Machine-learning estimates, not calculations

formula, theory, remark, result
NaTl-type LiGa(111) with a fcc Au(111) overlayer, ML-r²SCAN+rVV10, -, interface separation energy 1.68 J m-2
hexagonal WC(11-20) with a cubic YH2(111) overlayer, ML-r²SCAN+rVV10, -, interface separation energy 2.56 J m-2
orthorhombic CaH2(001) with a tetragonal CdAs2(110) overlayer, ML-r²SCAN+rVV10, -, interface separation energy 0.91 J m-2
Fm-3m Cu(110) on Pnma Sr2Sn(101), ML-r²SCAN+rVV10, this method failed a lab check: work of separation, interface separation energy 1.88 J m-2
B-terminated W2B(001) (CuAl2 structure)/Ni(111) interface, ML-r²SCAN+rVV10, "this method has passed no lab check, and failed one on pairs that react", work of interfacial separation per unit area 4.66 J m-2
fluorite-type PrH2(111) with an orthorhombic Mo2C(101) overlayer, ML-r²SCAN+rVV10, -, interface separation energy 2.73 J m-2
hexagonal Ta3AlC2(0001) with an orthorhombic YGe(001) overlayer, ML-r²SCAN+rVV10, -, interface separation energy 3.08 J m-2
O-terminated PtCoO2(01−11) (delafossite structure)/Ir(001) interface, ML-r²SCAN+rVV10, "this method has passed no lab check, and failed one on pairs that react", work of interfacial separation per unit area 2.9 J m-2